Estimates, from a fitted model

ML-estimated characteristic Debye temperature [kelvin]:
Cu<sub>0.05</sub>ZrTe<sub>1.5</sub>O<sub>1.5</sub> (P2<sub>1</sub>/m) = 248
lanthanum iron silicide LaFeSi<sub>3</sub> = 444
Na2AgP = 259
MnBa(CoO<sub>2</sub>)<sub>4</sub> (Fd-3m) = 403
Tb0.5Sr0.4Ca0.095Ba0.005SmO3 = 394
Cs5NdI8 = 104
AsSc<sub>3</sub> = 367
rhodium nickel telluride Rh<sub>1.1224</sub>Ni<sub>0.0976</sub>Te<sub>2</sub> = 227
rubidium potassium sulfide Rb<sub>5</sub>K<sub>3</sub>S = 81.6
intermetallic Re<sub>1.25</sub>Pt<sub>0.75</sub> = 411
intermetallic TaW = 297
lutetium scandium manganese silicide Lu<sub>0.55</sub>Sc<sub>0.45</sub>MnSi (Pnma) = 384
intermetallic Cr<sub>0.05</sub>Pt<sub>0.95</sub> = 239
W0.04Mo4.96PB2 = 495
potassium cesium iron arsenide K<sub>0.98</sub>Cs<sub>0.02</sub>Fe<sub>2</sub>As<sub>2</sub> = 230
intermetallic CeGa<sub>12</sub>Os<sub>4</sub> = 301
intermetallic Mn<sub>7</sub>Sn<sub>3</sub> = 276
intermetallic Ni<sub>0.13</sub>Ce<sub>0.87</sub> = 135
cadmium iron selenide Cd<sub>2</sub>FeSe<sub>3</sub> = 189
Zn3Sn2Te6 = 178
hafnium iridium carbide HfIrC<sub>2</sub> = 405
Zn2B2O5 = 488
cerium copper phosphide CeCuP<sub>2</sub> = 334
intermetallic LuTlAg<sub>4</sub> = 193
intermetallic LaTi<sub>13</sub> = 335
rhodium palladium telluride Rh<sub>1.159</sub>Pd<sub>0.061</sub>Te<sub>2</sub> = 230
HgPt2 = 192
CdSbS = 187
intermetallic Au<sub>9</sub>BaCo<sub>2</sub> = 172
calcium manganese silver antimonide Ca<sub>3</sub>Mn<sub>2</sub>AgSb<sub>5</sub> = 223
intermetallic MnMgCu<sub>4</sub> = 324
VSiTe<sub>3</sub> = 216